## glassy Ta<sub>0.56</sub>Mg<sub>0.38</sub>Zr<sub>0.06</sub>O<sub>1.9</sub>
ML-r²SCAN+rVV10 results
remark: a learned potential made the glass
material density: 6.7 g/cm3

## amorphous Te77Mg23 oxide
ML-r²SCAN+rVV10 results
remark: a learned potential made the glass
material density: 5.2 g/cm3

## glassy Al–Te (25 at.% Al and 75 at.% Te)
ML-r²SCAN+rVV10 results
remark: a learned potential made the glass
material density: 5.0 g/cm3

## glassy As<sub>0.29</sub>Sb<sub>0.2</sub>Se<sub>0.51</sub>
ML-r²SCAN+rVV10 results
remark: a learned potential made the glass
material density: 4.9 g/cm3